Surrogate-model predictions

Crystal; Symmetry; System; Functional; Remark; Result
bixbyite In₂O₃; Ia-3; Nb–Se defect pair (Nb_{In}–Se_{O}); ML-HSE06 hybrid DFT; -; association energy ((Nb_{In}-Se_{O})[+2] formed from Nb_{In}[+2] + Se_{O}[0], energy cost of separating the pair) 0.05 eV
4H-SiC; -; O–Cr defect pair (O_{C}–Crᵢ); ML-HSE06 hybrid DFT; -; association energy ((O_{C}-Crᵢ)[+3] formed from O_{C}[+2] + Crᵢ[+1], energy cost of separating the pair) -0.83 eV
2H-MoS₂; -; P–Sb defect pair (P_{S}–Sb_{Mo}); ML-estimated HSE06 hybrid DFT; -; association energy (neutral defects, energy cost of separating the pair) 0.15 eV
2H-WS₂; P6₃/mmc; Ta–W defect pair (Ta_{W}–W_{S}); ML-predicted HSE06 hybrid DFT; shallow levels aren't counted; (0/−1) charge transition level below the CBM 1.21 eV
tetragonal SrTiO₃; I4/mcm; Ca–Mg defect pair (Ca_{Ti}–Mg_{Ti}); ML-HSE06 hybrid DFT; -; association energy ((Ca_{Ti}-Mg_{Ti})[+1] formed from Ca_{Ti}[0] + Mg_{Ti}[0] + h⁺, energy cost of separating the pair) 0.73 eV
hexagonal GaN; -; Y–H defect pair (Y_{Ga}–Hᵢ); ML-HSE06 hybrid DFT; -; association energy ((Y_{Ga}-Hᵢ)[+1] formed from Y_{Ga}[0] + Hᵢ[+1], energy cost of separating the pair) 0.54 eV
zinc-blende AlAs; F-43m; Fe on Al's site next to interstitial Cu; estimated HSE06 hybrid DFT; -; association energy (p-type limit, EF = Ev, energy cost of separating the pair) 0.24 eV
monoclinic ZrO2; P21/c; F on O's site next to Ga on O's site; estimated HSE06 hybrid DFT; -; association energy ((F_{O}-Ga_{O})[−2] formed from F_{O}[0] + Ga_{O}[−2], energy cost of separating the pair) 0.7 eV